Estimated by a model fitted to DFT

ML-hybrid DFT (HSE06) predicts that As on Hf's site next to Lu on Hf's site in monoclinic HfO2 (P21/c) (remark: shallow levels aren't counted) has a transition level above valence band (+1/0) of 0.47 eV.